Surrogate-model predictions

At the ML-predicted r2SCAN+rVV10 level, the fcc Pt (100)/CsCl-type YbIn (110) interface shows a work of separation W_sep of 4.35 J/m^2.

At the ML-predicted r2SCAN+rVV10 level, the D03 Fe₃Al (110)/tetragonal AgInS₂ (110) interface (remark: this method failed a lab check: work of separation) shows a work of separation W_sep of 2.26 J/m^2.

At the ML-predicted r2SCAN+rVV10 level, the monoclinic HfTe₃ (001)/hexagonal Ti (0001) interface shows a work of separation W_sep of 2.22 J/m^2.

According to ML-predicted r2SCAN+rVV10, the monoclinic NbAs₂ (001)/cubic AuZn (100) interface has a work of separation W_sep of 2.5 J/m^2.

At the ML-predicted r2SCAN+rVV10 level, the rhombohedral Ni₃Se₂ (101̄1)/tetragonal InBi (001) interface shows a work of separation W_sep of 0.57 J/m^2.

At the ML-predicted r2SCAN+rVV10 level, the tetragonal TiAl₃ (001)/cubic SnTe (110) interface (remark: this method failed a lab check: work of separation) shows a work of separation W_sep of 1.5 J/m^2.

According to ML-predicted r2SCAN+rVV10, Pnma HfSi(001) on P63/mmc Os(10-11) has a work of separation W_sep of 4.61 J/m^2.

According to ML-predicted r2SCAN+rVV10, the cubic CoSi₂ (110)/orthorhombic RbO (011) interface (remark: this method failed a lab check: work of separation) has a work of separation W_sep of 0.67 J/m^2.

At the ML-predicted r2SCAN+rVV10 level, Pm-3m MgAu(110) on R-3m Bi2Se3(0001) (remark: this method failed a lab check: work of separation) shows a work of separation W_sep of 0.61 J/m^2.

At the ML-predicted r2SCAN+rVV10 level, Hf(0001) on ZrN(001) (rock salt structure) (remark: this method has passed no lab check, and failed one on pairs that react) shows a work of separation W_sep of 2.93 J/m^2.

At the ML-predicted r2SCAN+rVV10 level, the antifluorite Ir₂P (110)/cubic ScAl₃ (100) interface shows a work of separation W_sep of 4.18 J/m^2.

According to ML-predicted r2SCAN+rVV10, the FeB-type ZrGe (110)/hexagonal Mg (101̄0) interface has a work of separation W_sep of 1.56 J/m^2.